Calculated results with some random noise added

According to approximate HSE06, Sr substituting for Hf as a nearest neighbour of the O monovacancy in polar orthorhombic HfO2 in Pca21 (remark: the host may rearrange around Sr_Hf–v_O(+2)) has a +2/0 level relative to the VBM of 0.74 eV.